Predictions of a model fitted to DFT for possibly hypothetical materials (not simulated directly).

monoclinic Sr$_6$Te$_5$Se in C2/m by ML-r2SCAN+rVV10 and r2SCAN -> mean longitudinal polar phonon 20.8 meV
BaAgSeBr in P4/nmm by ML-r2SCAN -> mean longitudinal polar phonon 17.0 meV
cubic Y(GaH$_4$)$_3$ in Fm$\bar{3}$c by ML-r2SCAN -> mean longitudinal polar phonon 67.7 meV
orthorhombic BaSrZnAs$_2$ in Cmc2$_1$ by ML-r2SCAN+rVV10 and r2SCAN -> mean longitudinal polar phonon 22.6 meV
tetragonal RhPO$_4$ in I4$_1$md by ML-r2SCAN -> mean longitudinal polar phonon 78.8 meV
ordered Al0.5In0.5Ga2PSe3 in P1 by ML-r2SCAN+rVV10 and r2SCAN -> mean longitudinal polar phonon 29.2 meV
tetragonal La$_2$TeSF$_2$ in P4mm by ML-r2SCAN -> mean longitudinal polar phonon 34.3 meV
rhombohedral K$_3$Sm$_3$Se$_4$S$_2$ in R$\bar{3}$m by ML-r2SCAN+rVV10 and r2SCAN -> mean longitudinal polar phonon 28.2 meV
monoclinic B$_8$Se in Cm by ML-r2SCAN -> mean longitudinal polar phonon 78.1 meV
triclinic C$_{15}$H$_8$Cl$_4$N$_2$O in P$\bar{1}$ by ML-r2SCAN+rVV10 and r2SCAN -> mean longitudinal polar phonon 41.9 meV
orthorhombic Ti$_2$O$_2$(SO$_4$) in P2$_1$2$_1$2 by ML-r2SCAN+rVV10 and r2SCAN -> mean longitudinal polar phonon 81.8 meV
monoclinic Ca$_2$V$_2$O$_7$ in P2$_1$/c by ML-r2SCAN -> mean longitudinal polar phonon 61.0 meV
triclinic Ca$_3$As$_2$S$_6$ in P$\bar{1}$ by ML-r2SCAN -> mean longitudinal polar phonon 31.7 meV
Ge3W3Se10S2 in I-42d by ML-r2SCAN+rVV10 and r2SCAN -> mean longitudinal polar phonon 27.9 meV
Y2(O2)3 in R-3c by ML-r2SCAN -> mean longitudinal polar phonon 51.7 meV
tetragonal LaAs$_2$O$_4$I in P4/mmm by ML-r2SCAN -> mean longitudinal polar phonon 40.8 meV